# Output of a DFT surrogate (not simulated directly)

[ML-r2SCAN meta-GGA] tetragonal ordered Hf₁.₅Ti₀.₅Fe₂Ni₄Pt (P4/nmm): plasma energy ħω_p = 2.8 eV